Estimates, from a fitted model

Columns: ML-estimated volume per atom [Å³]; ML-estimated polycrystalline Young's modulus [GPa]; ML-estimated highest phonon frequency [cm⁻¹]; ML-estimated formation enthalpy [eV per atom]
Br3Rh (#12) = 25.6 34 250 -0.59
MnCu2Sb (Fm-3m) = 15.29 71 169 -0.07
PrTa7O19 = 12.38 120 929 -3.17
Rb0.25Cs0.75Zn2Cl5 = 28.5 20 366 -1.70
K2MgV2WO10 = 14.97 80 1012 -2.49
CaZn2Ni2 = 16.64 90 259 -0.25
Zn2Sr3H8Si6BrSe6 = 20.3 40 1835 -0.67
TiH2S2NO9 = 11.75 49 2587 -1.61
CsGa5Zn4S12 = 22.3 62 413 -1.05
HfAl4O8 = 10.38 270 895 -3.54
La1.74Sr0.2V1.8Mo0.26Br6 = 28.1 37 264 -1.77
WMoO6 (#14) = 13.51 100 1031 -2.07
Ba0.95Ce0.05Sn2Au2 = 25.7 58 149 -0.60
AuSBr7 = 32.1 13 430 -0.15
In3FeGaS7 = 21.8 62 384 -0.75
TbFe5As3 = 14.42 140 305 -0.45
Ag2SiZnSe4 (#31) = 23.8 48 425 -0.47
Cs3O12SmW3 = 18.41 58 976 -2.57
CsO3P (#71) = 18.86 30 1159 -2.57
ZnC6S2N10O4 = 15.75 17 2504 0.04
MnAu2F12 (#15) = 14.04 25 707 -1.46
CaGaPb = 26.2 58 213 -0.44
Gd2FeB10 = 9.82 340 1028 -0.55
PMnC2H6NO4 (#2) = 9.31 39 3032 -1.01